## GaDyB<sub>4</sub> (space group Pbam)
ML-r²SCAN results
remark: 4f levels left out
estimated band gap E<sub>g</sub>: 0.00 eV

## MgGeP2 (space group I-42d), Sc on Mg's site
ML-DD-RSH-CAM results
remark: further charges may be stable
acceptor ionization energy (0/-): 2.19 eV

## RhTlLu<sub>2</sub>Sr<sub>3</sub>O<sub>8</sub> (space group Pna2<sub>1</sub>), (320) surface
ML-r²SCAN results
ionization potential: 3.48 eV

## Ga<sub>5</sub>Ir<sub>4</sub>Rh (space group P4/mmm), (111) surface
ML-r²SCAN results
E<sub>vac</sub> − E<sub>F</sub>: 4.88 eV

## HfAu<sub>4</sub>S<sub>4</sub> (space group I-42m), temperature: 300 K
ML-r²SCAN results
isotopically pure lattice thermal conductivity: 0.85 W/m·K

## AlSiO3 (space group P-31m)
ML-r²SCAN+rVV10 results
G: 100 GPa

## MoB–4H-SiC(000-1) interface
ML-r²SCAN results
interfacial energy: 2.40 J/m2

## HfSn–6H-SiC(000-1) interface
ML-r²SCAN with HSE06 band edges results
remark: this method failed a lab check
electron injection barrier: 0.96 eV